# Learned estimates of DFT results for possibly hypothetical materials

LaMnCN (P4/nmm) was studied in ML-DFT (r2SCAN), where its dip reflectivity R_dip equals 34.3 %. Within ML-DFT (r2SCAN), AuBa3PtZn4 (P2_1/m) is found to have a dip reflectivity R_dip of 41.1 %. HfNi2Pd (Cm) was studied in ML-DFT (r2SCAN), where its dip reflectivity R_dip equals 51.1 %. Within ML-DFT (r2SCAN), AgAlCa6Hf10Ru6 (C2) is found to have a dip reflectivity R_dip of 43.6 %. Co2PPd2Si (P4mm) was studied in ML-DFT (r2SCAN), where its dip reflectivity R_dip equals 42.0 %. Ru3Pd (P-6m2) was studied in ML-DFT (r2SCAN), where its dip reflectivity R_dip equals 69.6 %. GaPdPt2 (Amm2) was studied in ML-DFT (r2SCAN), where its dip reflectivity R_dip equals 56.2 %. Al2B6CoFe7 (Pbcn) was studied in ML-DFT (r2SCAN), where its dip reflectivity R_dip equals 44.4 %. Within ML-DFT (r2SCAN), GaTi4Zn (C2/m) is found to have a dip reflectivity R_dip of 50.4 %. Within ML-DFT (r2SCAN), Cu2Er2In (P4/mbm) is found to have a dip reflectivity R_dip of 43.8 %. La8Cr4Co (R-3m) was studied in ML-DFT (r2SCAN), where its dip reflectivity R_dip equals 54.0 %. Within ML-DFT (r2SCAN), Ni2Zn3Ag (P4mm) is found to have a dip reflectivity R_dip of 41.8 %. Within ML-DFT (r2SCAN), GeRhSc3Zn9 (Amm2) is found to have a dip reflectivity R_dip of 48.9 %. Within ML-DFT (r2SCAN), Al2N9Ni2Ti2Zr3 (P-6m2) is found to have a dip reflectivity R_dip of 25.1 %. Within ML-DFT (r2SCAN), OScY (P3m1) is found to have a dip reflectivity R_dip of 36.7 %. Within ML-DFT (r2SCAN), MgRh4Tm3 (R-3m) is found to have a dip reflectivity R_dip of 31.9 %.